At the ML-r²SCAN+rVV10 level, BaZrSe2S in P4/mmm, #123 shows a bulk modulus of 71 GPa. At the ML-HSE06 on a learned potential's paths level, Y vacancy diffusion in YSc3Se6 in P2_1/m, #11 (ion charge: 2, path: the easiest) shows an Em of 1.36 eV. At the ML-r²SCAN+rVV10 level, Al3Sc(111) on TaN-ended Ta2N(11−21) (ε-Fe2N structure) (remark: this method failed a lab check) shows an interfacial work of separation of 3.08 J/m2. According to ML-RPBE, the Dy6HgSi2(101) surface in Immm, #71 has a RPBE adsorption energy of CO of -2.37 eV. At the ML-r²SCAN with HSE06 band edges level, a Ca vacancy in EuCa(CO3)2 in P2_1/m, #11 (in the growth environment that most promotes this defect) (remark: further charges may be stable) shows a defect formation energy E^f for a mid-gap Fermi level of -0.50 eV. According to ML-GGA-PBEsol, LiAcIn2Ni2 in P-62m has a bulk modulus of 74 GPa. At the ML-r²SCAN+rVV10 with HSE06 band edges level, SrV2O6(100) [Pnma] on Si(110) [Fd-3m] shows a barrier height for holes going from SrV2O6 to Si of -3.37 eV. According to ML-r²SCAN+rVV10, a neutral Sb vacancy in Sb2SiS6 in C2/c (Sb-rich) has a formation enthalpy of 2.24 eV. At the ML-r²SCAN level, YSc2SiIr2 in Pnma, #62 shows a plasma frequency ωp of 2.51 eV. At the ML-RPBE level, the quadruple perovskite DyCu3Mn4O12(110) surface shows an energy of oxygen adsorption with the revised Perdew–Burke–Ernzerhof (RPBE) functional of 2.24 eV. According to ML-r²SCAN+rVV10, Ba2NI in R-3m, #166 has an effective mass of holes of 2.16 m0. At the ML-r²SCAN+rVV10 level, amorphous Ge15As6Sb5Te74 (remark: a learned potential made the glass) shows an E of 19.7 GPa. According to ML-r²SCAN+rVV10, Al3In2Ga3Sb8 in P2_1, #4 has a mean linear CTE at 300 K of 5.8 10⁻⁶/K. According to ML-r²SCAN, the Be(BH4)2(001) surface in C2/c, #15 (from the bulk band edges) has an E_vac − E_VBM of 8.29 eV. According to ML-r²SCAN, Y3Pd2S8I in C2/c, #15 has a static dielectric constant ε0 of 18.5. At the ML-RPBE level, the YTiZr2N4(01-18) surface in R3m, #160 shows a RPBE adsorption energy of OH of -1.64 eV. At the ML-r²SCAN+rVV10 level, Bi59Na7Te34 glass (remark: a learned potential made the glass) shows an E of 25.6 GPa. At the ML-r²SCAN level, CaAg2P2 in I4/mmm, #139 shows an estimated electronic band gap of 0.00 eV. According to ML-r²SCAN+rVV10, AlSb(110) [F-43m] deposited on BiOF(001) [P4/nmm] (remark: this method failed a lab check) has an interfacial work of separation of 0.63 J/m2. According to ML-HSE, Hg8(NH2)3(OH)2F11 in Pm, #6 has a formation energy of -1.01 eV per atom. At the ML-r²SCAN+rVV10 level, the NiFe2N3(001) surface in P-42m, #111 shows a surface energy γ of 1.47 J/m2. At the ML-r²SCAN+U and HSE06 level, Ni3OF5 in P2_1, #4 shows a high-frequency dielectric constant ε∞ of 2.84. At the ML-r²SCAN+rVV10 level, the (1-10) surface of Li6LaAs3 in P1 shows a surface energy γ of 0.75 J/m2. According to ML-r²SCAN, the LaSn3/GaSb(100) contact has an interface energy per unit area of 0.01 J/m2.